Estimates, from a fitted model

# ML-estimated high-frequency dielectric constant; ML-estimated Debye temperature [K]; ML-estimated volume per atom V₀ [Å³]; ML-estimated band gap [eV]; ML-estimated tensile modulus [GPa]
Li4Na3O22Pr3Si7 | 2.8 511 12.21 6.65 110
Fm-3m Pb0.37Sn0.63Te | 42 188 32.2 0.10 63
C3Rb | 2.7 210 21.4 4.14 26.2
F-43m LiInB4Te8 | 8 181 25.8 1.23 36.9
FeLiS2 | 6.7 294 19.40 1.19 41.2
Hg2O4Si | 4.0 227 13.71 3.30 69
CO3Y | 3.2 490 11.69 5.61 128
Hf0.92Zr0.08F4 | 2.4 386 12.40 8.64 127
Cs2Ge2Ni3Br12 | 3.9 130 30.7 2.03 18.7
BrF | 3.7 144 21.9 2.71 15.4
tetragonal CoGd2O4 (I4/mmm) | 4.8 386 12.76 2.99 171
As2Cd2Pr | 14 240 25.1 0.62 83
Se4SrY2 | 6.1 245 27.3 2.38 70
C4SiSn3 | 8 520 14.50 2.00 240
Dy4S3O15 | 3.1 411 12.42 7.63 118
CsO3Ru | 5.6 217 17.96 0.88 44.7
BCo2F12Li5 | 1.9 462 10.47 4.63 70
cubic Al2FeS4 (Fd-3m) | 6.2 413 18.43 1.96 98
Sn0.1Pd0.9F4 | 3.4 254 12.95 2.00 44.0
Ama2 P0.2Sb0.8F3 | 2.5 188 16.41 5.25 22.2
CsO8P3 | 2.4 303 15.44 7.58 41.2
F21Fe3Li4Rb3Ru2 | 2.3 330 13.12 2.18 59
BiErSSe2 | 13 190 26.3 0.58 62
Sr3ZnTa2O9 | 4.1 364 12.89 4.47 165
CuF3Rb | 2.6 303 14.40 3.24 69
Cmcm InAgF4 | 2.3 257 14.24 4.41 55
Hf0.7Y0.3O1.9 | 4.2 466 12.16 5.21 238
Li0.4Cs0.6F | 2.2 221 19.47 9.85 33.3
CdF3Li | 2.2 361 11.72 6.75 75
InO2 | 4.1 430 11.99 3.11 175
Co4SiTe8 | 20 257 21.9 0.19 97
AgHCN2 | 3.6 196 12.42 3.89 20.6